Machine-learning estimates for real and hypothetical materials (not simulated directly):

amorphous 27.4In2O3·42SnO2·30.6MgO; ML-r2SCAN (remark: a learned potential made the glass); static dielectric constant ε0 14.7
ZnO (zinc monoxide) (#216), (110) face; ML-r2SCAN; valence band maximum below the vacuum level 6.02 eV
amorphous 54.4La2O3·21.1Ga2O3·24.6SiO2; ML-r2SCAN+rVV10 (remark: a learned potential made the glass); volumetric mass density 5.62 g/cc
TiN(100) contact to InSe(0001) [P-6m2]; ML-r2SCAN+rVV10 with HSE06 band edges (remark: this method failed a lab check); n-SBH -0.37 eV
PbSiC2 (#156); ML-r2SCAN; bulk modulus K 146 GPa
Sc4InSe2 (#63); ML-r2SCAN; bulk modulus K 79 GPa
Ba3NiO4 (R3c); ML-r2SCAN; static dielectric constant 22.6
Ti(BrO3)4 (P-1); ML-r2SCAN (remark: without LO-TO splitting); highest Γ-point phonon frequency 966 cm⁻¹
ordered Ga0.5Al0.5F3 (#148), chromium-on-gallium substitution; ML-HSE06 (remark: further charges may be stable); trap level Et − Ev (0/-1) 7.37 eV
a-SiO2–Ca3Ag interface; ML-r2SCAN (remark: a learned potential made the glass; this method failed a lab check); Φm,eff 3.00 eV
La7Ni2Te2 (#44); ML-r2SCAN; bare plasma frequency ωpl 1.63 eV
PtCo2 (#194); ML-PBEsol; room-temperature resistivity 5.4 micro-ohm cm
a-Al2O3–crystalline Zr3AlN4 interface; ML-r2SCAN (remark: a learned potential made the glass); unrelaxed W_sep 1.90 J m-2
YMnCrO5 (P21/c); ML-r2SCAN; shear modulus G 77 GPa
Ba2Mn3P2O2 (#139); ML-r2SCAN (remark: without LO-TO splitting); highest Γ-point phonon frequency 418 cm⁻¹
amorphous Nb1Se1.52N0.65 on Ge; ML-r2SCAN with hybrid band edges (remark: a learned potential made the glass; this method failed a lab check); ΔEc (barrier for electrons) 1.08 eV